Throughout this document, values are a machine-learned model's estimates of what the named functional would produce, not calculations or measurements. Some random noise has been added.

If you need the work of separation for Cu(111) bonded to orthorhombic perovskite-type LaGaO3(100) with S impurities at 1.3e15 cm⁻² in between (remark: not checked against measurements), estimated r2SCAN gives 0.1 J/m².
We report the estimated r2SCAN+rVV10 relaxed separation work for Mo(110) on ZrN(110) (rock salt structure) with an amount of Cl equivalent to 0.92 ML where the two meet (remark: this method has passed no lab check, and failed one on pairs that react) as 2.6 J/m².
The table lists the estimated r2SCAN+rVV10 separation energy per unit area (after relaxation, impurity kept on the side that minimizes the energy) for a layer of Re(0001) on a substrate of anti-anatase-type Mo2N(001) with Mg at 7.8 atoms per nm² sandwiched between them (remark: this method has passed no lab check, and failed one on pairs that react) as about 2.49 J/m2.
Property: relaxed separation work (lower of the values for leaving the impurity on the film or on the substrate); system: a layer of Sn(100) on a substrate of Si-ended 312 MAX-type Ti3SiC2(0001) with a sheet density of 6.2e14 F atoms per cm² sandwiched between them (remark: not checked against measurements); estimated r2SCAN value: 0.40 J/m2.
